ML estimates (not first-principles results):

crystal	symmetry	system	method	remark	result
I4/mmm MoSi2(001)/P-3m1 La2O3(0001) interface	-	-	ML-r2SCAN+rVV10 with HSE06 band edges	this method failed a lab check	n-SBH 1.8 eV
GaAs0.5P0.5/Hg0.375Zn0.625Se on InP(001)	-	-	ML-HSE06+SOC	this method failed a lab check	VBO (GaAs0.5P0.5 − Hg0.375Zn0.625Se) 0.5 eV
Fe2Pd6Zn	Fmmm	(101) face	ML-DFT (r2SCAN)	-	work function φ 4.6 eV
GdBi(BO3)2	Pmn2_1	-	ML-hybrid DFT (HSE06)	-	estimated E_g 4.9 eV
PdGa7Rh8F48	R-3	-	ML-DFT (r2SCAN)	-	conduction-band effective mass 23 m_e
Na6Zn5Ag4Ge5Se20	I-42m	-	ML-hybrid DFT (HSE06)	-	estimated E_g 2.0 eV
Ta2C	P6_3/mmc	(10-12) face	ML-DFT (r2SCAN)	-	work function φ 4.2 eV
1L MoSSe (S side down)/Ru(10-10)	-	-	ML-r2SCAN+rVV10	-	unrelaxed separation energy per unit area 1.8 J/m^2